{"formula": "As3La2Pd3", "sg": "Immm", "xc": "ML-r²SCAN", "absorption cross section per unit volume of a small sphere in water from 700 to 1350 nm [μm²/μm³]": 6.59}
{"formula": "Sr5Pd", "sg": "Pmma", "xc": "ML-r²SCAN", "absorption cross section per unit volume of a small sphere in water from 700 to 1350 nm [μm²/μm³]": 7.63}
{"formula": "Ca3Zr5Np3Te7P5", "sg": "F-43m", "xc": "ML-r2SCAN+rVV10", "absorption cross section per unit volume of a small sphere in water from 700 to 1350 nm [μm²/μm³]": 6.86}
{"formula": "Bi2LaMg7Sc2Zn4", "sg": "R3m", "xc": "ML-r²SCAN", "absorption cross section per unit volume of a small sphere in water from 700 to 1350 nm [μm²/μm³]": 4.34}
{"formula": "Al9Gd3Ni2", "sg": "Immm", "xc": "ML-r²SCAN", "absorption cross section per unit volume of a small sphere in water from 700 to 1350 nm [μm²/μm³]": 4.50}
{"formula": "HfRhTe", "sg": "P-62c", "xc": "ML-r²SCAN", "absorption cross section per unit volume of a small sphere in water from 700 to 1350 nm [μm²/μm³]": 4.61}
{"formula": "CuNiRhSn", "sg": "F-43m", "xc": "ML-r²SCAN", "absorption cross section per unit volume of a small sphere in water from 700 to 1350 nm [μm²/μm³]": 7.40}
{"formula": "Ti4MnPd3", "sg": "P4/mmm", "xc": "ML-r²SCAN", "absorption cross section per unit volume of a small sphere in water from 700 to 1350 nm [μm²/μm³]": 5.12}